Q: What does ML-r²SCAN give for AuCu/diamond(110)?
A: The interfacial energy is 4.6 J m-2.